Learned estimates of DFT results for known or invented materials (not first-principles results):

Calculations on LiMgInF6 (space group R3m) with ML-HSE06 yield a predicted E_gap of 7.4 eV.
Calculations on KAgRe₂O₈ (space group C2/m, monoclinic) with ML-HSE06 yield a predicted E_gap of 4.3 eV.
With ML-HSE06, we obtain for Ag₂ScPdO₆ (space group Fm-3m, cubic) a predicted E_gap of 0.0 eV.
With ML-HSE06, we obtain for ReTeS (space group F-43m, cubic) a predicted E_gap of 0.5 eV.